formula, space group, case, functional, result
CuPd(110) on an α-silicon nitride-type Si3N4(10−10) substrate, -, -, ML-r2SCAN+rVV10 with HSE06 band edges, barrier height Φ_Bn 4.29 eV
SrTi4O9, Pmmn, "Sr migration by the interstitial mechanism, charge: 2, path: the easiest", ML-HSE06 on a learned potential's paths, migration energy ΔE_m 2.99 eV